A fitted model's guesses for known or invented materials (not calculations).

Na28Ti3Cu21Se4O7 [P-3m1]
functional: ML-r2SCAN meta-GGA
bulk modulus: 36.7 GPa

Cs4VAg2AsSe6S [Cmc2_1, orthorhombic], Vac_S
functional: ML-HSE06 hybrid DFT
remark: further charges may be stable
transition level above valence band (0/-1): 1.66 eV

GdMgNi3B [P6/mmm]
functional: ML-r2SCAN meta-GGA
plasma frequency: 3.47 eV

TeS3 [P6]
functional: ML-r2SCAN meta-GGA
estimated band gap: 1.69 eV

Sr12Mg2RhS3 [C2/m, monoclinic]
functional: ML-r2SCAN+rVV10
estimated band gap: 0.00 eV

tetragonal CuGaSe2(110)/hexagonal CuScO2(11-20), lattice match 3
functional: ML-r2SCAN+rVV10 with HSE06 band edges
valence offset (film less substrate): 0.95 eV

Si0.125Ge0.875/InP on GaAs(001)
functional: ML-HSE06 + SOC
remark: this method failed a lab check
electron barrier from the first layer into the second: -0.11 eV

orthorhombic CaTiO3(001)/cubic AlSb(110)
functional: ML-r2SCAN+rVV10 with HSE06 band edges
valence offset (film less substrate): -3.61 eV

Sr2AuSn5(221) surface [Pm-3n, cubic]
functional: ML-r2SCAN meta-GGA
surface energy: 0.47 J/m2

Sc2PdAu3Si4 [I222, orthorhombic]
functional: ML-r2SCAN meta-GGA
plasma frequency: 3.40 eV

AlB12C6N10 [Amm2, orthorhombic]
functional: ML-r2SCAN meta-GGA
electronic permittivity by r2SCAN: 5.41

PrMnSi3P11 [C2/c, monoclinic]
functional: ML-HSE06 hybrid DFT
remark: 4f levels left out
estimated band gap: 1.06 eV

SrHPO3 [R-3, rhombohedral], absolute temperature 300 K
functional: ML-r2SCAN meta-GGA
isotopically pure lattice thermal conductivity: 1.76 W/(m K)

P6322 Ni3N(10-11) on Fm-3m HgF2(111)
functional: ML-r2SCAN+rVV10 with HSE06 band edges
remark: this method failed a lab check
electron barrier: -0.14 eV

P21/c LaTaO4(100) on Pnma YScO3(100)
functional: ML-r2SCAN+rVV10
remark: this method failed a lab check
work of separation: 1.48 J/m²

RbAgHgCl4 [P2_1/m, monoclinic]
functional: ML-r2SCAN+rVV10
hole mass: 2.34 m_e

Ru(0001) on ZnTiO3(0001) (ilmenite structure)
functional: ML-r2SCAN+rVV10
remark: this method failed a lab check
work of separation: 1.36 J/m²

Fe38Co33B21Ta8 metallic glass
functional: ML-r2SCAN meta-GGA
remark: a learned potential made the glass; the modulus is about 15% above a fully relaxed glass's
Young's modulus: 184 GPa

orthorhombic YF3(010) with a cementite-type Cr3C(001) overlayer
functional: ML-r2SCAN+rVV10
remark: this method failed a lab check
work of separation: 0.99 J/m²

Sr5Si3Te2Pb5O20 [P-1, triclinic]
functional: ML-r2SCAN meta-GGA
static dielectric constant: 20.4

Ba2SnS3N2F8 [C2, monoclinic]
functional: ML-r2SCAN meta-GGA
hole mass: 9.2 m_e

RhBi2 [I4/mmm], (100) surface
functional: ML-r2SCAN+rVV10
surface energy: 0.55 J/m2

KTaO3/La0.5Y0.5ScO3 on KNbO3(001)
functional: an ML model of a dielectric-dependent hybrid + SOC
remark: this method failed a lab check
electron barrier from the first layer into the second: 2.64 eV

Tl2PaSnSe4 [P2/m, monoclinic]
functional: ML-HSE06 hybrid DFT
estimated band gap: 1.06 eV

CaAg2SiSe3S [P1, triclinic]
functional: ML-r2SCAN+rVV10
formation energy: -0.84 eV/atom

Ca2W2O4(O2) [C2, monoclinic]
functional: ML-r2SCAN meta-GGA
electronic permittivity by r2SCAN: 8.1

Ir(100)/1L-PbI2
functional: ML-r2SCAN+rVV10 with HSE06 band edges
remark: this method failed a lab check
electron barrier: 1.03 eV

SiO2(0001) (quartz structure)–Ag(001) interface
functional: ML-r2SCAN+rVV10 with HSE06 band edges
electron barrier: 1.93 eV

cubic Cu3TaSe4(100)/monoclinic Sb2AsS2(20-1)
functional: ML-r2SCAN+rVV10 with HSE06 band edges
valence offset (film less substrate): -0.76 eV

Ca2IrO4 [Pbca, orthorhombic], Ca–Ir antisite pair, charge: 0
functional: ML-r2SCAN meta-GGA
energy to exchange two nearby atoms: 2.53 eV

Ac(OH)3 [P63/m], (10-10) surface, from the bulk band edges
functional: ML-HSE06 hybrid DFT
ionization energy: 6.31 eV

LiZnGaF6 [P-31c, trigonal]
functional: ML-r2SCAN meta-GGA
mean electron effective mass: 0.55 m_e